Regarding Cd0.08Hg0.92Te, its ML-estimated fundamental band gap is 0.18 eV.
Regarding Ba2ScBiO6, its ML-estimated fundamental band gap is 2.94 eV.